crystal & theory & remark & ideal work of separation [J m-2] \\
\hline
F-43m GaAs(110) on P6/mmm NdGa2(10-11) & ML-r²SCAN+rVV10 & this method failed a lab check & 1.47 \\
face-centered cubic Al(110) deposited on high-temperature BaSiO3(001) & ML-r²SCAN+rVV10 & this method failed a lab check & 0.80 \\
B1 LiF(100) deposited on A15 Nb3Au(111) & ML-r²SCAN+rVV10 & this method failed a lab check & 0.85 \\
B1 HoAs(100) deposited on antifluorite Ir2P(100), fit 2 & ML-r²SCAN+rVV10 & this method failed a lab check & 3.25 \\
hexagonal Co(0001) deposited on monoclinic In2Ge2O7(010) & ML-r²SCAN+rVV10 & this method failed a lab check & 1.78 \\
hexagonal ZnO(11-20) deposited on cubic ZnAl2O4(100), fit 2 & ML-r²SCAN+rVV10 & this method failed a lab check & 2.82 \\
tetragonal BaCu2O2(100) deposited on cubic CoCr2O4(111) & ML-r²SCAN+rVV10 & this method failed a lab check & 1.59 \\
hexagonal CdS(10-10) deposited on cubic RbCl(100), fit 2 & ML-r²SCAN+rVV10 & this method failed a lab check & 0.32 \\
hexagonal TaB2(10-12) deposited on orthorhombic CaZrO3(010) & ML-r²SCAN+rVV10 & this method failed a lab check & 2.30 \\
cubic MgTe2(110) deposited on K2NiF4-type Ba2ZrS4(001) & ML-r²SCAN+rVV10 & this method failed a lab check & 0.52 \\
orthorhombic PtSi(100) deposited on C11b TaNi2(110) & ML-r²SCAN+rVV10 & this method failed a lab check & 3.97 \\
cubic V3Sn(100) deposited on hexagonal WSe2(0001) & ML-r²SCAN+rVV10 & this method failed a lab check & 0.95 \\
tetragonal ZnGa2Se4(100) deposited on cubic KCl(100) & ML-r²SCAN+rVV10 & this method failed a lab check & 0.13 \\
hexagonal WC(11-20) deposited on trigonal Te(10-10) & ML-r²SCAN+rVV10 & this method failed a lab check & 2.18 \\
P4/mmm TaRu(110) on Ia-3 La2O3(110) & ML-r²SCAN+rVV10 & this method failed a lab check & 1.99 \\
cubic RbCl(100) deposited on cubic BAs(111)B & ML-r²SCAN+rVV10 & this method failed a lab check & 0.23 \\
hexagonal TaB2(10-11) deposited on tetragonal CdSnP2(100) & ML-r²SCAN+rVV10 & this method failed a lab check & 1.37 \\
cubic TiW(100) [bcc (100)] deposited on monoclinic Ga4GeO8(001) & ML-r²SCAN+rVV10 & this method failed a lab check & 3.04 \\
Fd-3m LaPt2(100) on Pnma CaSnO3(010) & ML-r²SCAN+rVV10 & this method failed a lab check & 3.20 \\
cubic ScNiBi(110) deposited on cubic PbSe(100) & ML-r²SCAN+rVV10 & this method failed a lab check & 1.18 \\
face-centered cubic Al(110) deposited on rhombohedral BaSiF6(10-10) & ML-r²SCAN+rVV10 & this method failed a lab check & 0.27 \\
hexagonal GaN(10-10) deposited on Td-TaIrTe4(001) & ML-r²SCAN+rVV10 & this method failed a lab check & 0.48 \\
cubic Ir(100) deposited on trigonal MgCl2(0001) & ML-r²SCAN+rVV10 & this method failed a lab check & 0.34 \\
orthorhombic AlGaN2(010) [wurtzite (10-10)] deposited on cubic Si(110), fit 2 & ML-r²SCAN+rVV10 & this method failed a lab check & 2.59 \\